Estimated by a model fitted to DFT

Formula	Symmetry	System	Method	Remark	Result
Si2N2O	Cmc21	Cl on O's site next to Y on Si's site	estimated DFT-HSE06	shallow levels aren't counted	(+/2+) charge transition level above the VBM 0.03 eV
cubic GaAs	-	I-for-As substitution adjacent to a Ga vacancy	estimated DFT-HSE06	shallow levels aren't counted	(0/+) charge transition level above the VBM 0.05 eV
bixbyite In2O3	Ia-3	Mn-for-In substitution adjacent to a Ta-for-In substitution	ML-predicted DFT-HSE06	shallow levels aren't counted	(2+/3+) charge transition level above the VBM 0.75 eV
α-Al2O3	R-3c	P on O's site next to P on O's site	ML-predicted DFT-HSE06	shallow levels aren't counted	(3+/4+) charge transition level above the VBM 1.42 eV
diamond cubic Si	-	Te at a substitutional site adjacent to a Cu interstitial defect	estimated DFT-HSE06	shallow levels aren't counted	(0/+) charge transition level above the VBM 1.01 eV
MgO	Fm-3m	Cd on Mg's site next to interstitial Li	ML-predicted DFT-HSE06	shallow levels aren't counted	(-/0) charge transition level above the VBM 6.38 eV
zircon-type HfSiO4	-	Be-for-Hf substitution adjacent to a Ti-for-Hf substitution	ML-predicted DFT-HSE06	shallow levels aren't counted	(3-/2-) charge transition level above the VBM 4.53 eV
cassiterite (SnO2)	-	B-for-Sn substitution adjacent to a Zn-for-Sn substitution	estimated DFT-HSE06	shallow levels aren't counted	(2-/-) charge transition level above the VBM 1.68 eV
zincblende ZnS	-	C interstitial defect adjacent to a C interstitial defect	ML-DFT-HSE06	shallow levels aren't counted	(+/2+) charge transition level above the VBM 0.68 eV
B4 ZnO	-	Cu-for-Zn substitution adjacent to a Fe interstitial defect	ML-predicted DFT-HSE06	shallow levels aren't counted	(2+/3+) charge transition level above the VBM 0.36 eV
monoclinic HfO2	P21/c	Re on Hf's site next to S on O's site	estimated DFT-HSE06	shallow levels aren't counted	(0/+) charge transition level above the VBM 3.55 eV
rhombohedral perovskite LaAlO3	-	Mg-for-Al substitution adjacent to a Mn-for-La substitution	estimated DFT-HSE06	shallow levels aren't counted	(0/+) charge transition level above the VBM 0.55 eV
HfZrO4	Pc	P-for-Zr substitution adjacent to an O interstitial, compositionally ordered alloy	ML-estimated DFT-HSE06	shallow levels aren't counted	(5-/3-) charge transition level above the VBM 5.24 eV
wurtzite AlN	P63mc	Re-for-Al substitution adjacent to a C interstitial defect	estimated DFT-HSE06	shallow levels aren't counted	(+/2+) charge transition level above the VBM 1.62 eV
zincblende InP	-	As-for-In substitution adjacent to a P-on-In antisite defect	ML-predicted DFT-HSE06	shallow levels aren't counted	(2+/3+) charge transition level above the VBM 0.14 eV
β-Ga2O3	-	Na-for-Ga substitution adjacent to a Li interstitial defect	ML-DFT-HSE06	shallow levels aren't counted	(-/0) charge transition level above the VBM 0.97 eV